ML estimates:

crystal, symmetry, case, method, remark, result
Al₄Gd₃O₂₀Ru₄Y, P1, -, ML-r2SCAN+U, -, electron effective mass 5.2 m_e
F₆InMgRb, Pmn2₁, -, ML-r2SCAN+rVV10, -, predicted band gap 5.79 eV
Si3C13, P2, -, ML-r2SCAN+rVV10, -, formation energy 0.16 eV/atom
Y6Pt2Zn, Immm, "Pt and Zn on each other's sites, charge: 0", ML-r2SCAN meta-GGA, -, energy to exchange two nearby atoms 0.49 eV
Ni, Fm-3m, dilute Rh solute, ML-r2SCAN meta-GGA, -, heat of solution from its element 0.18 eV
S₁₃Ti₁₀(1 1 2̄) slab, C2/m, -, ML-r2SCAN meta-GGA, -, adsorption energy of H by r2SCAN 0.18 eV
CuP₃Si₂, Cc, P vacancy defect, ML-HSE06 hybrid DFT, further charges may be stable, transition level above valence band (+1/0) 0.37 eV
SSc₂Te₂(0 1 2) slab, Ibca, -, ML-r2SCAN meta-GGA, -, adsorption energy of H by r2SCAN 0.58 eV
LiCl(100) (Fm3̄m) grown on Si₃N₄(101̄0) (P6₃/m), -, -, ML-r2SCAN+rVV10, this method failed a lab check, work of separation 1.00 J/m²
Sn2O(SO4), P-421c, "Fe on Sn's site, in the growth that favours it most", ML-r2SCAN with HSE06 band edges, further charges may be stable, formation energy with Fermi level in mid gap 1.05 eV
amorphous 32.5Ta₂O₅–41.1BaO–26.5HfO₂ (mol%), -, -, ML-r2SCAN+rVV10, a learned potential made the glass, formation energy -3.32 eV/atom
a-W₂₁Te₄₀S₃₉, -, -, ML-r2SCAN+rVV10, a learned potential made the glass, density 5.68 g/cm³